These calculated values have been blurred a little, so none is exact

{"compound": "polar orthorhombic HfO2", "space_group": "Pca21", "system": "titanium–vacancy defect pair (TiHf–VHf)", "method": "approximate HSE06", "remark": "Ti_Hf–v_Hf(+2) can rearrange into a lower defect; the host may rearrange around Ti_Hf–v_Hf(+2); Ti_Hf–v_Hf can rearrange into a lower defect; the host may rearrange around Ti_Hf(+2); v_Hf(0) can rearrange into a lower defect; the host may rearrange around v_Hf(0); v_Hf can rearrange into a lower defect", "pair binding energy (Fermi level at the host's own trapped hole's level, isolated defects minus complex) [eV]": 0.95}
{"compound": "hafnon (HfSiO4)", "system": "fluorine–phosphorus defect pair (FO–PSi)", "method": "approximate HSE06", "remark": "some electrons of F_O–P_Si(-6) may be the host's own; F_O–P_Si(-6) may not be converged; the host may rearrange around F_O–P_Si(-6)", "(4-/6-) level relative to the valence band maximum [eV]": 7.24}
{"compound": "wurtzite GaN", "space_group": "P63mc", "system": "beryllium–magnesium defect pair (BeGa–MgGa)", "method": "approximate HSE06", "pair binding energy (Be_{Ga}^- + Mg_{Ga}^- -> (Be_{Ga}-Mg_{Ga})^2-, isolated defects minus complex) [eV]": -0.33}
{"compound": "tetragonal SrTiO3", "system": "sodium–scandium defect pair (NaSr–ScTi)", "method": "approximate HSE06", "remark": "sensitive to the host's soft mode; the perfect host can distort, which the reference lacks", "pair binding energy (E_F at the CBM, isolated defects minus complex) [eV]": -0.34}
{"compound": "wurtzite AlN", "space_group": "P63mc", "system": "S on N's site next to a vacancy of N", "method": "approximate HSE06", "pair binding energy (S_{N}^+ + V_{N}^0 -> (S_{N}-V_{N})^+, isolated defects minus complex) [eV]": 0.28}
{"compound": "corundum (Al2O3)", "system": "fluorine–nitrogen defect pair (FO–NO)", "method": "approximate HSE06", "remark": "F_O–N_O(+4) may not be converged; the host may rearrange around F_O–N_O(+4)", "pair binding energy (F_{O}^+ + N_{O}^3+ -> (F_{O}-N_{O})^4+, isolated defects minus complex) [eV]": -1.42}
{"compound": "ZB InP", "system": "selenium–hydrogen defect pair (Se_{P}–H_{i})", "method": "approximate HSE06", "pair binding energy (Se_{P}^+ + H_{i}^+ -> (Se_{P}-H_{i})^2+, isolated defects minus complex) [eV]": -0.59}
{"compound": "hexagonal BeO", "space_group": "P63mc", "system": "diffusion of interstitial gallium, wurtzite, charge state +1", "method": "approximate r2SCAN", "migration barrier in the (0 0 1) plane [eV]": 1.51}